Estimated by a model fitted to DFT

## alpha-quartz SiO2 (space group P3221), Sn_Si-K_i pair
surrogate HSE06 results
stabilization energy of the pair in Sn_Si(0) + K_i(-1) → Sn_Si–K_i(-1): 3.42 eV